Output of a DFT surrogate for known or invented materials (not calculations)

Calculations on a neutral O monovacancy (V(O)) in cubic La3Ga3Cr2O12 (#230) (in the oxygen-rich limit) with ML-r2SCAN+U yield a defect formation energy of 5.08 eV. With ML-r2SCAN, we obtain for HfNi on amorphous HfO2 with 4.5 O/nm² between them (remark: a learned potential made the glass; this method failed a lab check) an eWF of 3.70 eV. Calculations on the (111) surface of tetragonal Ta3Sn (#123) with ML-r2SCAN yield an E_vac − EF of 4.20 eV. With ML-r2SCAN+rVV10, we obtain for cubic RhSi(100) deposited on AlGaO3(11-20) (P6_3/mmc) (remark: this method failed a lab check) an ideal work of separation of 1.53 J/m2. With ML-r2SCAN, we obtain for triclinic NaLaSbMo4P3 (#2) (remark: without LO-TO splitting) an ω_max(Γ) of 413 cm-1. With ML-r2SCAN+rVV10, we obtain for Ag(001) bonded to C-terminated W2C(110) (ζ-Fe2N structure) (remark: this method failed a lab check) an ideal work of separation of 1.99 J/m2. With ML-r2SCAN+U+rVV10, we obtain for trigonal KNiInCl6 (#149) a hole effective mass of 7.6 mₑ. Calculations on the (103) surface of tetragonal AcRhAsO (#129) with ML-r2SCAN yield an E_vac − EF of 3.26 eV. Calculations on the (201) surface of orthorhombic Y4CuS3 (#65) with ML-r2SCAN yield an E_vac − EF of 2.86 eV. Calculations on the (0001) surface of hexagonal Ta4Ti3HgS9 (#194) with an ML model of the study of adsorption in HSE06 (starting from r2SCAN's structures) yield an energy of hydrogen adsorption with the Heyd–Scuseria–Ernzerhof (HSE06) functional of 0.17 eV. Calculations on glassy Al2O3–CaO–SrO (26.6 mol% Al2O3, 36.7 mol% CaO, 36.7 mol% SrO) with ML-r2SCAN+rVV10 (remark: a learned potential made the glass) yield a dens. of 3.46 g cm⁻³. With ML-r2SCAN, we obtain for cubic MgV2 (#227) a shear modulus G of 32.4 GPa.